Estimates for ideal, clean interfaces

Calculations on Fm-3m ScB<sub>12</sub>(110) on P4/nmm ZrS(001) with ML-predicted r²SCAN+rVV10 yield a work of separation of 1.73 J/m².
Calculations on Fm-3m HfN(100) on Fm-3m HoTe(100) with ML-predicted r²SCAN+rVV10 yield a work of separation of 1.27 J/m².
With ML-predicted r²SCAN+rVV10, we obtain for Fm-3m LaH<sub>2</sub>(110) on F-43m TiNiSn(110) (remark: this method failed a lab check: work of separation) a work of separation of 2.43 J/m².
Calculations on Cmcm BaPd(010) on Fd-3m MgCu<sub>2</sub>(100) with ML-predicted r²SCAN+rVV10 yield a work of separation of 1.45 J/m².
Calculations on P6<sub>3</sub>/mmc Tb(0001) on P6<sub>3</sub>/mmc K<sub>3</sub>Bi(10-10) with ML-predicted r²SCAN+rVV10 (remark: this method failed a lab check: work of separation) yield a work of separation of 0.74 J/m².
Calculations on P6<sub>3</sub>/mmc Sm(0001) on Cmcm Hf<sub>3</sub>AlN(010) with ML-predicted r²SCAN+rVV10 yield a work of separation of 2.9 J/m².
Calculations on Im-3m V(100) on Pm-3m Sc3InN(100) with ML-predicted r²SCAN+rVV10 yield a work of separation of 2.89 J/m².
Calculations on Fm-3m ThP(100) on Cmc2<sub>1</sub> SrBi<sub>2</sub>Ta<sub>2</sub>O<sub>9</sub>(100) with ML-predicted r²SCAN+rVV10 (remark: this method failed a lab check: work of separation) yield a work of separation of 2.33 J/m².